Please note that all values here are machine-learned estimates of the indicated method's results, not actual calculations or measurements. Some random noise has been added.

For reference, the estimated r2SCAN meta-GGA dopant segregation energy (positive if the dopant prefers the semiconductor interior to every interface site) for Zn occupying one Si site at the interface that Si(001) forms with YIn₃ (relaxed from COD 1539399) (remark: an idealized interface) is -1.66 eV.
Estimated HSE06 hybrid DFT predicts the association energy (neutral pair from neutral constituents, isolated defects minus complex) for Br on the O site adjacent to vanadium on the Al site in θ-Al$_2$O$_3$ to be about -0.2 eV.
The binding energy of the complex (neutral defects, positive if bound) for Hf on Si's site next to Nb on Ge's site in zinc-blende SiGe (F-43m, an ordered alloy), according to estimated HSE06 hybrid DFT, is 2.16 eV.
We report the estimated r2SCAN meta-GGA segregation energy (negative when the best interface site is more stable than a site inside the semiconductor) for an interstitial Pd atom at the interface between Ni₂Si and Ge(110) (remark: an idealized interface) as -1.69 eV.
Evaluating the binding energy (positive if they attract) (between neutral defects) for the Te$_{\mathrm{C}}$–Au$_{\mathrm{i}}$ center in 4H-carborundum (P6$_3$mc, hexagonal) with estimated HSE06 hybrid DFT gives 1.62 eV.
This section concerns the MnSi/Ge(001) heterointerface hosting a single C atom replacing Ge (remark: an idealized interface), whose segregation energy (minimum dopant energy over interface sites minus its energy within the semiconductor) in estimated r2SCAN meta-GGA is -1.06 eV.
The entry for a pair of adjacent defects in monolayer WSe₂ comprising one Ga atom in place of a host W atom and a single W vacancy (remark: all defects neutral) records the estimated HSE06 hybrid DFT defect-pair binding energy as 1.0 eV.
Here the Eb for neutral defects (positive means attraction) for the Ca_{Ge}-Sc_{Si} associate in zinc-blende Si0.5Ge0.5 (chemically ordered alloy) is given by estimated HSE06 hybrid DFT as 2.39 eV.
Estimated dopant segregation energy (best interface site relative to the semiconductor interior, negative if the interface is preferred) for one Ta atom in an interstitial position at the Tl (hcp)/Si(001) interface (remark: an idealized interface) (estimated r2SCAN meta-GGA): -1.48 eV.
The short answer is that the estimated r2SCAN meta-GGA relaxed work of separation (cost per unit area of detaching the film, with the impurity on the more favourable face) for Rh(111) on IrO₂(110) (rutile structure) with Cl at a dose of 1.7e14 cm^-2 where the two meet (remark: not checked against measurements) is 1.4 J/m^2.
Entry for Ca on Si's site next to O on Ge's site in zinc-blende SiGe (F-43m, an ordered alloy): estimated HSE06 hybrid DFT binding energy (positive if they attract) (between neutral defects) = 4.06 eV.
The estimated HSE06 hybrid DFT functional places the binding energy (positive if they attract) (between neutral defects) for Cr on Ge's site next to interstitial Li in zinc-blende SiGe (F-43m, an ordered alloy) at 1.6 eV.
The relaxed separation work obtained with estimated r2SCAN meta-GGA for Os(0001) deposited over Cl impurities at 1.2e15 cm⁻² on Nb₂O₅(111) (B-type pentoxide structure) (remark: not checked against measurements) is 0.2 J/m^2.
